Estimates only: a machine-learned model predicted what each named method would give, and no value below is a calculation or measurement. Some random noise has been added.

In this work, the segregation energy (dopant energy at the best interface site minus that inside the semiconductor) for the Ti_i defect at the boundary between SiGe(110) and a film of Cr (remark: an idealized interface) at the ML-predicted DFT-r2SCAN level is -2.50 eV.
At the ML-predicted DFT-r2SCAN level, the interface segregation energy for an extra Zr atom between lattice sites where Yb₃Si₅ meets Ge(100) (remark: an idealized interface) is -1.5 eV.
Here the relaxed separation work (lower of the values for leaving the impurity on the film or on the substrate) for the Rh(111)/ZrSiO₄(100) interface after the addition of a sheet density of 8.9e14 Al atoms per cm² (remark: not checked against measurements) is given by ML-predicted DFT-r2SCAN as 1.1 J/m^2.
Our ML-predicted DFT-r2SCAN estimate of the interface segregation energy (lowest-energy interface site minus semiconductor bulk site) for a single Mo interstitial sitting between the NbGe₂ film and the SiGe(110) surface (remark: an idealized interface) is -2.7 eV.
The value we adopt for the ML-predicted DFT-HSE06 pair binding energy (neutral defects, energy cost of separating the pair) of Be on Mg's site next to Fe on Mg's site in MgO (Fm-3m) is 1.4 eV.
[ML-predicted DFT-HSE06] The E_b (neutral defects, positive = bound) for H on O's site next to interstitial Cu in ceria (CeO2) (Fm-3m) is about 2.0 eV.
We consider the Al₃Sc(111)/AlF₃(011̄2) boundary decorated with C at 9.0 atoms per nm² (remark: this method failed a lab check: a work of adhesion's change between two substrates), for which the ML-predicted r²SCAN+rVV10 relaxed adhesion energy (work per area to split the interface, minimized over which surface keeps the impurity) is 1.0 J/m^2.
[ML-predicted DFT-r2SCAN] The segregation energy for the Al-on-Si substitution at the boundary between Si(110) and a film of Au₂Ga (remark: an idealized interface) is -0.4 eV.
In the ML-predicted DFT-r2SCAN description of an interstitial Cu atom at the Si(111) face beneath a layer of Pd₅B₂ (remark: an idealized interface), the minimum segregation energy (interface minus semiconductor interior, at the most favourable site) is about -1.2 eV.
In the case of the Al_{i}–Hf_{Ge} complex in zinc blende SiGe (an ordered alloy), the binding energy (neutral defects, positive means attraction) from ML-predicted DFT-HSE06 is 2.9 eV.
For a system consisting of a gallium substitutional on germanium complexed with a gold substitutional on silicon in zinc blende SiGe (F-43m, cubic, an ordered alloy), the ML-predicted DFT-HSE06 pair binding energy for neutral defects (energy released on pairing) is 0.8 eV.
The ML-predicted DFT-HSE06 overall binding energy for a dopant-vacancy complex of composition BBi3V in Si-I (remark: all defects neutral) is 6.34 eV.
